| Crystal | Symmetry | Case | Theory | Remark | Result |
|---|---|---|---|---|---|
| Y2MgCoO6 | P2_1/c | - | ML-r2SCAN+U | - | bulk modulus 175 GPa |
| YCu | Pnma | (100) surface | ML-r2SCAN+rVV10 | - | work function 2.9 eV |
| glassy 66.7SiO2–17.3La2O3–16Y2O3 (mol%) | - | - | ML-r2SCAN+rVV10 | a learned potential made the glass | formation energy -3.4 eV/atom |
| interface of In0.1875Al0.125Ga0.6875As with Ga0.625Al0.375As on a (001) GaAs substrate | - | - | ML-HSE06 + spin-orbit coupling | this method failed a lab check | electron barrier from the first layer into the second 0.4 eV |